- bilayer CoSb$_{2}$O$_{3}$Cl$_{2}$: ML-r2SCAN+rVV10 (remark: this method failed a lab check) work of separation 0.301 J/m^2
- InSScSe (No. 160): ML-r2SCAN bulk modulus 36.7 GPa
- CaLi$_{2}$S$_{2}$ (No. 164): ML-r2SCAN bulk modulus 49.2 GPa
- TaB–Si (111) interface, with interfacial Ag: ML-r2SCAN interface energy per unit area 1.87 J/m^2
- crystalline TaZrN$_{2}$/a-Al$_{2}$O$_{3}$: ML-r2SCAN (remark: a learned potential made the glass; this method failed a lab check) effective work function (EWF) 4.53 eV
- P2$_{1}$3 CoSi (110)/P6$_{3}$/mmc LaSeF (10-12), fit 2: ML-r2SCAN+rVV10 (remark: this method failed a lab check) work of separation 1.09 J/m^2
- amorphous Zr69Zn16Te9Ni6 oxide: ML-r2SCAN with HSE06's shift (remark: a learned potential made the glass; this method failed a lab check) predicted Tauc gap 4.49 eV
- amorphous Ge31Se41S28: an ML model of a learned potential density 3.31 g/cm3